ML estimates for known or invented materials (not first-principles results)

ML-r2SCAN with HSE06's shift run on amorphous Si82Al9Sr9 oxide (remark: a learned potential made the glass; this method failed a lab check) finished: predicted Tauc gap energy E_T = 7.0 eV